Estimates for ideal, clean interfaces

{"compound": "rhombohedral LaCuO2(01-12) on monoclinic AlNbO4(001)", "method": "ML-r²SCAN+rVV10", "interface separation energy [J/m2]": 1.32}
{"compound": "P-6m2 MoC(10-11) on P63/mmc Ti2InN(0001)", "method": "ML-r²SCAN+rVV10", "interface separation energy [J/m2]": 4.9}
{"compound": "Im-3m W(100) on Pm-3m TbHg(110)", "method": "ML-r²SCAN+rVV10", "interface separation energy [J/m2]": 3.46}
{"compound": "cubic FeNi3(110) on hexagonal Pt2Ge(10-11)", "method": "ML-r²SCAN+rVV10", "interface separation energy [J/m2]": 3.57}
{"compound": "cubic Nb3Sn(111) on monoclinic Ir4Si5(100)", "method": "ML-r²SCAN+rVV10", "interface separation energy [J/m2]": 3.48}
{"compound": "Pm-3m Ti3InN(100) on P-62m TaN(11-20)", "method": "ML-r²SCAN+rVV10", "interface separation energy [J/m2]": 4.7}
{"compound": "body-centered cubic Nb(110) on hexagonal CdS(0001)B", "method": "ML-r²SCAN+rVV10", "remark": "this method failed a lab check: work of separation", "interface separation energy [J/m2]": 3.04}
{"compound": "AlB2-type YbSi2(11-20) on hexagonal Ti2InN(0001)", "method": "ML-r²SCAN+rVV10", "interface separation energy [J/m2]": 3.22}
{"compound": "Imma BaAg2(011) on Pm-3m HfRu(100)", "method": "ML-r²SCAN+rVV10", "interface separation energy [J/m2]": 2.37}
{"compound": "cubic RhSi(110) on cubic Li2S(110)", "method": "ML-r²SCAN+rVV10", "remark": "this method failed a lab check: work of separation", "interface separation energy [J/m2]": 0.8}
{"compound": "cubic ScSb(100) on tetragonal YB4(100)", "method": "ML-r²SCAN+rVV10", "interface separation energy [J/m2]": 1.46}
{"compound": "orthorhombic PtGe(011) on trigonal Tm2O2S(01-11)", "method": "ML-r²SCAN+rVV10", "remark": "this method failed a lab check: work of separation", "interface separation energy [J/m2]": 1.1}
{"compound": "cubic Mo3Si(111) on hexagonal Ti2InN(0001)", "method": "ML-r²SCAN+rVV10", "interface separation energy [J/m2]": 4.43}
{"compound": "cubic NbN(100) on face-centered cubic Ag(110)", "method": "ML-r²SCAN+rVV10", "interface separation energy [J/m2]": 1.46}
{"compound": "cubic TiRu(110) on hexagonal close-packed Os(10-11)", "method": "ML-r²SCAN+rVV10", "interface separation energy [J/m2]": 5.74}
{"compound": "trigonal ThCu2P2(0001) on rhombohedral TlBiTe2(01-12)", "method": "ML-r²SCAN+rVV10", "interface separation energy [J/m2]": 0.56}